Approximate values from a learned model for possibly hypothetical materials (not first-principles results)

ML-r²SCAN gives amorphous Ta–Al–B–O–N (23 at.% Ta, 6.6 at.% Al, 1.9 at.% B, 65.1 at.% O and 3.4 at.% N) (remark: a learned potential made the glass) an ε(0) of 15.2.
ML-r²SCAN gives the (0001) surface of Rb3KBe2F8 (P-3m1) a surface energy γ of 0.28 J/m^2.
ML-r²SCAN with HSE06's shift predicts that amorphous Ge63Si14Se17Te6 (remark: a learned potential made the glass; this method failed a lab check) has an estimated Eg (Tauc) of 0.60 eV.
ML-r²SCAN predicts that Zn5Pt6Ag intermetallic (Immm, no. 71) has a plasma energy ħω_p of 6.83 eV.
ML-r²SCAN with HSE06 band edges predicts that a boron-site vacancy in LaRhB2O6 (R-3, no. 148) (remark: further charges may be stable) has a (0/-) CTL above the VBM of 1.66 eV.
ML-HSE06 with spin–orbit coupling gives the interface of zinc selenide with AlAs1−xPx (x = 0.875), pseudomorphic on GaAs(001) (remark: this method failed a lab check) a valence band step from AlAs0.125P0.875 to ZnSe of -0.14 eV.
ML-r²SCAN+rVV10 with HSE06 band edges predicts that carbon on the arsenic site in Mg3YAsP2 (R-3m, no. 166) (in the growth that favours it most) (remark: further charges may be stable) has a formation energy (EF = Eg/2) of 1.67 eV.
ML-r²SCAN with HSE06 band edges gives oxygen on the arsenic site in YAs3O9 (Cc, no. 9) (in the growth that favours it most) (remark: further charges may be stable) a formation energy (EF = Eg/2) of 5.88 eV.
ML-r²SCAN gives amorphous Si90Ta7Sc3 oxynitride with 35% N (remark: a learned potential made the glass) an estimated band gap (tail states included) of 2.66 eV.
ML-r²SCAN+U and HSE06 gives NiZn2TeO6 (C2/c, no. 15) a static εr of 9.4.
ML-r²SCAN with HSE06 band edges gives an oxygen-site vacancy in V2SiO5 (Fddd, no. 70) (in the growth that favours it most) (remark: further charges may be stable) a formation energy (EF = Eg/2) of 1.86 eV.
ML-r²SCAN gives amorphous Al–Mg–O–N (39 at.% Al, 3.9 at.% Mg, 46.9 at.% O and 10.3 at.% N) (remark: a learned potential made the glass) an ε(0) of 8.9.